{"compound": "CaCdZnF6", "space_group": "P42nm", "system": "(110) surface", "method": "ML-r2SCAN", "valence band maximum below the vacuum level [eV]": 8.19}
{"compound": "AgTaO3 (100) surface", "space_group": "Pbcm, no. 57", "method": "ML-r2SCAN", "valence band maximum below the vacuum level [eV]": 6.08}
{"compound": "Li4W3O8", "space_group": "R3m", "system": "(11-20) surface", "method": "ML-r2SCAN", "valence band maximum below the vacuum level [eV]": 4.01}
{"compound": "AgCu7Li16Cs24Te24 (101) surface", "space_group": "Cmme, no. 67", "method": "ML-r2SCAN", "valence band maximum below the vacuum level [eV]": 3.04}
{"compound": "Ba5Ge2N6 (100) surface", "space_group": "C2/c, no. 15", "method": "ML-r2SCAN", "valence band maximum below the vacuum level [eV]": 1.77}
{"compound": "Sc2FeAlO6", "space_group": "R-3", "system": "(3-2-12) surface", "method": "ML-r²SCAN+U", "valence band maximum below the vacuum level [eV]": 6.14}
{"compound": "K2TlVSe4", "space_group": "I-42m", "system": "(001) surface", "method": "ML-r²SCAN+rVV10", "valence band maximum below the vacuum level [eV]": 5.16}
{"compound": "C2H7MnO8P (100) surface", "space_group": "P2_1/c, no. 14", "method": "ML-r2SCAN", "valence band maximum below the vacuum level [eV]": 4.95}